Estimated by a model fitted to DFT

HfO2 (Pca21), W on Hf's site next to Y on Hf's site
functional: surrogate HSE06
remark: shallow levels aren't counted
transition level for +1/0 relative to the VBM: 3.18 eV